Approximate values: calculated results with some random noise added.

We report the approximate r2SCAN+rVV10 with HSE06 band edges conduction band offset Ec(GaSe) − Ec(Bi₂Te₂S) for 1L-GaSe/1L-Bi₂Te₂S as 1.5 eV.
Checked the approximate DFT-r2SCAN energy barrier for three-dimensional migration for Zr migration by the vacancy mechanism in Au (Fm-3m, fcc, on Au's site, paired with a vacancy of Au) and got about 1.2 eV.
In approximate HSE06 + SOC, the conduction band offset Ec(Zn₀.₇₅Cd₀.₂₅Se₀.₉₃₇₅Te₀.₀₆₂₅) − Ec(Hg₀.₀₆₂₅Zn₀.₆₂₅Cd₀.₃₁₂₅S) associated with Hg0.0625Zn0.625Cd0.3125S/Zn0.75Cd0.25Se0.9375Te0.0625 on ZnSe(001) is 0.00 eV.
The approximate DFT-r2SCAN functional places the metastable transition level ε(1−/2−) measured from the VBM for interstitial H complexed with a vacancy on the Hf sublattice in monoclinic hafnia at about 0.6 eV.
Applied to Al0.1875Ga0.8125Sb/In0.0625Ga0.9375Sb on InAs(001), approximate HSE06 + SOC gives the conduction band offset Ec(In₀.₀₆₂₅Ga₀.₉₃₇₅Sb) − Ec(Al₀.₁₈₇₅Ga₀.₈₁₂₅Sb) as about -0.4 eV.
Q: What is the approximate DFT-r2SCAN work of adhesion Wad for rigid separation for a LaSb gate electrode on a-SiO₂ (remark: a learned potential made the glass)? A: about 1.46 J/m^2.
Checked the approximate DFT-HSE06 energy barrier for migration within the (0 0 1) plane for interstitial Be diffusion in bulk 2H-tungsten diselenide (+2 charge state) and got about 0.6 eV.
With approximate r2SCAN (VASP, relaxed), the ΦBn shift for Se substituting for Si on the film side of the interface between Si and amorphous Ti₀.₅₀Si₀.₅₀ (sample 8, site 7, coordinated by 6 Ti and 2 Si) is -0.10 eV.
Approximate DFT-r2SCAN predicts the energy of segregation from the silicon interior to the interface for lead substituted for germanium or silicon at the interface of Ge grown on Si(110) (1.59 x 10^14 cm^-2) to be about 0.03 eV.
In the case of interstitial H complexed with a Si-on-Hf antisite in zircon-type hafnium silicate (remark: some electrons of Si_Hf–H_i(-3) may be the host's own), the metastable transition level ε(2−/3−) measured from the VBM from approximate DFT-HSE06 is about 6.70 eV.
